Estimated by a model fitted to DFT

compound	symmetry	system	method	remark	result
w-AlN	-	complex of an As-for-N substitution and an interstitial H atom	ML-predicted DFT-HSE06	shallow levels aren't counted	E_CBM - E(2+/+) 5.09 eV
ferroelectric orthorhombic HfO2	-	complex of an interstitial H atom and an interstitial Mn atom	ML-predicted DFT-HSE06	shallow levels aren't counted	E_CBM - E(3+/2+) 3.52 eV
c-Si	-	complex of substitutional Ag and substitutional Te	ML-predicted DFT-HSE06	shallow levels aren't counted	E_CBM - E(2+/+) 1.11 eV
monoclinic Ga2O3	-	complex of an interstitial F atom and an O self-interstitial	surrogate DFT-HSE06	shallow levels aren't counted	E_CBM - E(0/−) 2.22 eV
B1 MgO	-	complex of an As-for-O substitution and a F-for-O substitution	ML-estimated DFT-HSE06	shallow levels aren't counted	E_CBM - E(+/0) 3.92 eV
CuAu-I ordered InGaAs2	-	complex of a Br-for-As substitution and a Hf-for-Ga substitution, ordered mixed crystal	ML-predicted DFT-HSE06	shallow levels aren't counted	E_CBM - E(3+/+) 0.26 eV
corundum (Al2O3)	-	complex of a Ga-for-Al substitution and a Se-for-O substitution	surrogate DFT-HSE06	shallow levels aren't counted	E_CBM - E(+/0) 6.27 eV
zircon (ZrSiO4)	-	complex of a Sr-for-Si substitution and an Y-for-Si substitution	ML-predicted DFT-HSE06	shallow levels aren't counted	E_CBM - E(0/−) 5.24 eV
BN	F-43m	complex of an Al-for-B substitution and an interstitial Mn atom	ML-DFT-HSE06	shallow levels aren't counted	E_CBM - E(0/−) 0.62 eV
monoclinic ZrO2	-	complex of a Ca-for-Zr substitution and a Li-for-Zr substitution	estimated DFT-HSE06	shallow levels aren't counted	E_CBM - E(0/−) 4.16 eV
rhombohedral LaAlO3	R-3c	Si on O's site next to interstitial Li	ML-DFT-HSE06	shallow levels aren't counted	E_CBM - E(7+/5+) 3.54 eV
InGaZnO4	P2/m	Sn on In's site next to interstitial N, an ordered alloy	estimated DFT-HSE06	shallow levels aren't counted	E_CBM - E(+/0) 1.2 eV